KRbTlSbF6 (Fdd2, No. 43); ML-DFT-r2SCAN; electronic permittivity 2.48